Surrogate-model predictions

According to surrogate r2SCAN+rVV10, CoAl(110) deposited on CaSnO3(001) (remark: this method failed a lab check: a work of adhesion's change between two substrates) has a work of separation of 2.38 J/m².
At the surrogate r2SCAN+rVV10 level, hexagonal CuAlO2(11-20) deposited on K2Te(111) shows a work of separation of 0.55 J/m².
According to surrogate r2SCAN+rVV10, Pr(0001) deposited on Sc3InN(110) has a work of separation of 1.92 J/m².
At the surrogate r2SCAN+rVV10 level, Ta(110) deposited on Mo2C(101) (remark: this method has passed no lab check, and failed one on pairs that react) shows a work of separation of 4.95 J/m².
At the surrogate r2SCAN+rVV10 level, Re(0001) deposited on Rb2PtS2(011) (remark: this method failed a lab check: work of separation) shows a work of separation of 0.99 J/m².
According to surrogate r2SCAN+rVV10, Fm-3m LaSe(100) on Fm-3m MgO(100) (remark: this method failed a lab check: work of separation) has a work of separation of 0.45 J/m².
According to surrogate r2SCAN+rVV10, LuIr2(110) deposited on AgCl(110) (remark: this method failed a lab check: work of separation) has a work of separation of 2.22 J/m².
According to surrogate r2SCAN+rVV10, HfSiO4(100) deposited on trigonal Pr2O3(0001) has a work of separation of 1.74 J/m².